Estimates for ideal, clean interfaces

{"compound": "tetragonal copper aluminum disulfide (101)/orthorhombic thallium iodide (010)", "method": "surrogate r2SCAN+rVV10", "work of separation [J/m²]": 0.32}
{"compound": "tetragonal molybdenum disilicide (110)/rhombohedral bismuth triiodide (0001)", "method": "surrogate r2SCAN+rVV10", "remark": "this method failed a lab check: work of separation", "work of separation [J/m²]": 1.06}
{"compound": "trigonal calcium magnesium nitride (0001)/rhombohedral potassium lutetium sulfide (10-11)", "method": "surrogate r2SCAN+rVV10", "work of separation [J/m²]": 0.37}
{"compound": "tetragonal titanium aluminide (001)/orthorhombic iron diphosphide (101)", "method": "surrogate r2SCAN+rVV10", "remark": "this method failed a lab check: work of separation", "work of separation [J/m²]": 5.45}
{"compound": "P-6m2 NbN(10-10) on Pnnm In4Se3(010)", "method": "surrogate r2SCAN+rVV10", "remark": "this method failed a lab check: work of separation", "work of separation [J/m²]": 0.4}
{"compound": "Pm-3m YbIn(100) on I-43d Y2C3(100)", "method": "surrogate r2SCAN+rVV10", "work of separation [J/m²]": 2.35}
{"compound": "cubic titanium nitride (100)/cubic LaMg(100)", "method": "surrogate r2SCAN+rVV10", "work of separation [J/m²]": 1.43}
{"compound": "rhombohedral lithium tantalate (11-20)/orthorhombic calcium chloride (100)", "method": "surrogate r2SCAN+rVV10", "work of separation [J/m²]": 0.95}
{"compound": "P4/nmm BiOCl(001) on R-3c LaAlO3(01-12)", "method": "surrogate r2SCAN+rVV10", "work of separation [J/m²]": 0.45}
{"compound": "Im-3m K(110) on P42/mnm ZnF2(100)", "method": "surrogate r2SCAN+rVV10", "remark": "this method failed a lab check: work of separation", "work of separation [J/m²]": 0.9}
{"compound": "rhombohedral NaInSe₂(11-20)/tetragonal lanthanum oxyfluoride (100)", "method": "surrogate r2SCAN+rVV10", "work of separation [J/m²]": 0.97}
{"compound": "orthorhombic barium carbonate (001)/cubic gallium nitride (111)B", "method": "surrogate r2SCAN+rVV10", "work of separation [J/m²]": 1.22}
{"compound": "fcc nickel(100)/orthorhombic RuGa₂(111)", "method": "surrogate r2SCAN+rVV10", "remark": "this method failed a lab check: work of separation", "work of separation [J/m²]": 3.53}
{"compound": "Ca(111) on V-ended SrVO3(001) (cubic perovskite structure)", "method": "surrogate r2SCAN+rVV10", "remark": "this method has passed no lab check, and failed one on pairs that react", "work of separation [J/m²]": 2.66}
{"compound": "β′-NbRu(101)/cubic tantalum nitride (100)", "method": "surrogate r2SCAN+rVV10", "work of separation [J/m²]": 4.06}
{"compound": "hexagonal magnesium diboride (10-10)/cubic scandium trialuminide (110)", "method": "surrogate r2SCAN+rVV10", "work of separation [J/m²]": 3.5}
{"compound": "Fm-3m Ir(111) on P4/ncc Sr3SiO5(110)", "method": "surrogate r2SCAN+rVV10", "remark": "this method failed a lab check: work of separation", "work of separation [J/m²]": 1.25}
{"compound": "tantalum nitride (11-20) (P-6m2)/cubic scandium monosulfide (100)", "method": "surrogate r2SCAN+rVV10", "work of separation [J/m²]": 2.09}
{"compound": "P63/mmc Ru(0001) on Pm-3m HfIr3(100)", "method": "surrogate r2SCAN+rVV10", "work of separation [J/m²]": 5.51}
{"compound": "rhombohedral copper aluminum oxide (01-12)/orthorhombic strontium stannate (010)", "method": "surrogate r2SCAN+rVV10", "work of separation [J/m²]": 2}
{"compound": "Pnnm Pd2B(110) on F-43m NiMnSb(111)", "method": "surrogate r2SCAN+rVV10", "work of separation [J/m²]": 3.08}
{"compound": "monoclinic Pt₅Se₄(001)/X₁-La₂SiO₅(010)", "method": "surrogate r2SCAN+rVV10", "remark": "this method failed a lab check: work of separation", "work of separation [J/m²]": 0.69}
{"compound": "P4mm BaTiO3(100) on Cmc21 BaMgF4(010)", "method": "surrogate r2SCAN+rVV10", "work of separation [J/m²]": 1.07}
{"compound": "hexagonal rhenium(10-10)/orthorhombic Pt₂Ge₃(100)", "method": "surrogate r2SCAN+rVV10", "work of separation [J/m²]": 3.48}
{"compound": "C15 ZrW₂(100)/cubic ceria(110)", "method": "surrogate r2SCAN+rVV10", "remark": "this method failed a lab check: work of separation", "work of separation [J/m²]": 2.81}
{"compound": "hexagonal copper scandium oxide (11-20)/cubic aluminum phosphide (110)", "method": "surrogate r2SCAN+rVV10", "work of separation [J/m²]": 1.21}
{"compound": "In(101) on PbF2(110) (fluorite structure)", "method": "surrogate r2SCAN+rVV10", "remark": "this method failed a lab check: a work of adhesion's change between two substrates", "work of separation [J/m²]": 0.38}
{"compound": "bcc niobium(110)/tetragonal copper zinc germanium sulfide (001)", "method": "surrogate r2SCAN+rVV10", "remark": "this method failed a lab check: work of separation", "work of separation [J/m²]": 2.99}
{"compound": "orthorhombic zirconium digermanide (010)/rhombohedral antimony telluride (0001)", "method": "surrogate r2SCAN+rVV10", "remark": "this method failed a lab check: work of separation", "work of separation [J/m²]": 1.21}
{"compound": "cubic Pd₃Sn(111)/hexagonal ScAl₃C₃(0001)", "method": "surrogate r2SCAN+rVV10", "remark": "this method failed a lab check: work of separation", "work of separation [J/m²]": 1.91}
{"compound": "Fd-3m HfMo2(100) on P-31m SrSb2O6(10-12)", "method": "surrogate r2SCAN+rVV10", "remark": "this method failed a lab check: work of separation", "work of separation [J/m²]": 3.97}
{"compound": "tetragonal Nb₅Ge₃(211)/Ruddlesden-Popper Ba₂ZrS₄(001)", "method": "surrogate r2SCAN+rVV10", "remark": "this method failed a lab check: work of separation", "work of separation [J/m²]": 1.05}